Formula; Symmetry; Method; Remark; Result
O2Sc2Te; I4/mmm, tetragonal; ML-r²SCAN; -; electronic permittivity 8.7
a-In0.24Pb0.04Te0.72; -; ML-r²SCAN; a learned potential made the glass; static dielectric constant 29.6